Predictions of a model fitted to DFT for real and hypothetical materials (not calculations)

When a film of a-Al$_{0.9}$Si$_{0.1}$O$_{1.13}$N$_{0.28}$ on InP is calculated with ML-r2SCAN with hybrid band edges (remark: a learned potential made the glass; this method failed a lab check), the ΔE$_{c}$ (insulator relative to the semiconductor) is 2.7 eV. When a film of a-Ti$_{0.5}$Ge$_{0.5}$O$_{1.45}$N$_{0.36}$ on GaN is calculated with ML-r2SCAN with hybrid band edges (remark: a learned potential made the glass; this method failed a lab check), the ΔE$_{c}$ (insulator relative to the semiconductor) is 0.9 eV. When amorphous Ho0.7Zr0.3O1.65 on Si is calculated with ML-r2SCAN with hybrid band edges (remark: a learned potential made the glass; this method failed a lab check; 4f levels left out), the ΔE$_{c}$ (insulator relative to the semiconductor) is 1.6 eV. We ran ML-r2SCAN with hybrid band edges on a film of a-Sc$_{0.7}$Mg$_{0.3}$O$_{1.35}$ on GaN (remark: a learned potential made the glass; this method failed a lab check) and found that its ΔE$_{c}$ (insulator relative to the semiconductor) is 1.7 eV. We ran ML-r2SCAN with hybrid band edges on amorphous Si1O1.22N0.52 on GaAs (remark: a learned potential made the glass; this method failed a lab check) and found that its ΔE$_{c}$ (insulator relative to the semiconductor) is 3.3 eV. We ran ML-r2SCAN with hybrid band edges on amorphous Be0.6Zr0.4O1.4 on Si (remark: a learned potential made the glass; this method failed a lab check) and found that its ΔE$_{c}$ (insulator relative to the semiconductor) is 1.7 eV. When amorphous Al0.6Ta0.4O1.38N0.35 on monolayer MoS2 is calculated with ML-r2SCAN with hybrid band edges (remark: a learned potential made the glass; this method failed a lab check), the ΔE$_{c}$ (insulator relative to the semiconductor) is 1.4 eV. When a film of a-Al$_{0.9}$Dy$_{0.1}$O$_{1.5}$ on monolayer MoTe$_{2}$ is calculated with ML-r2SCAN with hybrid band edges (remark: a learned potential made the glass; this method failed a lab check; 4f levels left out), the ΔE$_{c}$ (insulator relative to the semiconductor) is 1.7 eV. When a film of a-Ti$_{0.6}$Nb$_{0.4}$O$_{2.2}$ on Si$_{3}$Ge is calculated with ML-r2SCAN with hybrid band edges (remark: a learned potential made the glass; this method failed a lab check), the ΔE$_{c}$ (insulator relative to the semiconductor) is 0.3 eV. When a film of a-Al$_{0.7}$Ga$_{0.3}$O$_{1.5}$ on GaSb is calculated with ML-r2SCAN with hybrid band edges (remark: a learned potential made the glass; this method failed a lab check), the ΔE$_{c}$ (insulator relative to the semiconductor) is 1.4 eV. We ran ML-r2SCAN with hybrid band edges on amorphous RhInO3 on 3C-SiC (remark: a learned potential made the glass; this method failed a lab check) and found that its ΔE$_{c}$ (insulator relative to the semiconductor) is -0.3 eV. We ran ML-r2SCAN with hybrid band edges on a film of a-Ga$_{2}$Si$_{2}$O$_{7}$ on monolayer MoSe$_{2}$ (remark: a learned potential made the glass; this method failed a lab check) and found that its ΔE$_{c}$ (insulator relative to the semiconductor) is 0.8 eV.